Estimated by a model fitted to DFT

estimated r2SCAN+rVV10 predicts that a Pd(110)/Rh(110) stack has a work of separation of 5.27 J/m2.
estimated r2SCAN+rVV10 gives a CaTiO3(100)/Nb2O5(001) stack a work of separation of 0.76 J/m2.
estimated r2SCAN+rVV10 gives a Te2SO7(010)/Ca4As2O(001) stack a work of separation of 0.33 J/m2.
estimated r2SCAN+rVV10 predicts that a ScAuSn(110)/La2SiO5(010) stack has a work of separation of 1.36 J/m2.